Estimates for ideal, clean interfaces

LaYO3(001) with a MnBi(10-10) overlayer was studied in ML-estimated r2SCAN+rVV10 (remark: this method failed a lab check: work of separation), where its work of separation W_sep equals 1.3 J/m^2. YScO3(110) with a Si2N2O(100) overlayer was studied in ML-estimated r2SCAN+rVV10, where its work of separation W_sep equals 3 J/m^2. Within ML-estimated r2SCAN+rVV10, PdSb2(100) with a Ta2Se3(10-1) overlayer is found to have a work of separation W_sep of 0.53 J/m^2. Ir(111) on TiC(110) (rock salt structure) was studied in ML-estimated r2SCAN+rVV10 (remark: this method has passed no lab check, and failed one on pairs that react), where its work of separation W_sep equals 5.09 J/m^2. Within ML-estimated r2SCAN+rVV10, Ni(111) with a VNi3(101) overlayer is found to have a work of separation W_sep of 4.99 J/m^2. Within ML-estimated r2SCAN+rVV10, Fm-3m TmN(100) on Fm-3m Rb2O(100) is found to have a work of separation W_sep of 0.33 J/m^2. Within ML-estimated r2SCAN+rVV10, hexagonal MoS2(0001) with a TaN(10-10) (P-6m2) overlayer (remark: this method failed a lab check: work of separation) is found to have a work of separation W_sep of 0.46 J/m^2. Within ML-estimated r2SCAN+rVV10, Sr2NBr(10-14) with a SrHg(110) overlayer (remark: this method failed a lab check: work of separation) is found to have a work of separation W_sep of 0.64 J/m^2. IrP3(100) with a SrNbO3(010) overlayer was studied in ML-estimated r2SCAN+rVV10 (remark: this method failed a lab check: work of separation), where its work of separation W_sep equals 1.93 J/m^2. Within ML-estimated r2SCAN+rVV10, P-6m2 MoC(10-10) on F-43m ZnTe(110) (remark: this method failed a lab check: work of separation) is found to have a work of separation W_sep of 1.02 J/m^2. Within ML-estimated r2SCAN+rVV10, monoclinic MoO2(10-1) with an Ir(110) overlayer is found to have a work of separation W_sep of 2.91 J/m^2. Ho(10-11) with a NbTe2(20-1) overlayer was studied in ML-estimated r2SCAN+rVV10, where its work of separation W_sep equals 1.87 J/m^2. P6/mmm ThIr5(0001) on P-3m1 La2O3(0001) was studied in ML-estimated r2SCAN+rVV10 (remark: this method failed a lab check: work of separation), where its work of separation W_sep equals 1.47 J/m^2. I4/mcm Ir3Si(101) on I4/mmm In(110) was studied in ML-estimated r2SCAN+rVV10, where its work of separation W_sep equals 2.77 J/m^2. Within ML-estimated r2SCAN+rVV10, Ba2ZrO4(001) with a fcc Co(100) overlayer (remark: this method failed a lab check: work of separation) is found to have a work of separation W_sep of 0.74 J/m^2. Within ML-estimated r2SCAN+rVV10, CuInSe2(110) with a CoAl(110) overlayer (remark: this method failed a lab check: work of separation) is found to have a work of separation W_sep of 1.74 J/m^2.